Estimated by a model fitted to DFT

monoclinic hafnium(IV) oxide, Lu substitutional on Hf next to a Re substitutional on Hf (LuHf–ReHf) by surrogate DFT-HSE06 (remark: shallow levels aren't counted) -> (+2/+1) defect level above the top of the valence band 2.09 eV